Estimated by a model fitted to DFT

[surrogate r2SCAN+rVV10] Cu(110) [Fm-3m] on a Rh2O3(010) [Pbcn] substrate (remark: this method failed a lab check: work of separation): work of separation = 2.53 J/m²
[surrogate r2SCAN+rVV10] Ti(0001) [P63/mmc] on a V2C(110) [Pbcn] substrate: work of separation = 4.82 J/m²
[surrogate r2SCAN+rVV10] LuMg(100) [Pm-3m] on a Sr2TiO4(001) [I4/mmm] substrate (remark: this method failed a lab check: work of separation): work of separation = 2.47 J/m²
[surrogate r2SCAN+rVV10] MoC(10-11) [P-6m2] on a Bi4Se3(0001) [R-3m] substrate: work of separation = 1.44 J/m²
[surrogate r2SCAN+rVV10] Ag(111) deposited on Ti-terminated 211 MAX-structured Ti2GaC(0001) (remark: this method has passed no lab check, and failed one on pairs that react): work of separation = 3.32 J/m²
[surrogate r2SCAN+rVV10] Nb3Au(111) [Pm-3n] on a Fe3Al(111) [Fm-3m] substrate: work of separation = 4.98 J/m²
[surrogate r2SCAN+rVV10] Cr(110) deposited on FeSi-structured RhSi(001) (remark: this method has passed no lab check, and failed one on pairs that react): work of separation = 3.84 J/m²
[surrogate r2SCAN+rVV10] HfSiS(001) [P4/nmm] on a RbCaF3(110) [Pm-3m] substrate (remark: this method failed a lab check: work of separation): work of separation = 0.62 J/m²
[surrogate r2SCAN+rVV10] Cmcm SrSn(001) on P63/mmc AlTi4N3(0001): work of separation = 2.13 J/m²
[surrogate r2SCAN+rVV10] Cu3Al(100) [Pmmn] on an YCu5(0001) [P6/mmm] substrate: work of separation = 3.29 J/m²
[surrogate r2SCAN+rVV10] VIr3(100) [Pm-3m] on a LiRhO2(10-14) [R-3m] substrate (remark: this method failed a lab check: work of separation): work of separation = 3.31 J/m²
[surrogate r2SCAN+rVV10] Pbcn V2C(111) on P4/mcc NbTe4(100): work of separation = 2.34 J/m²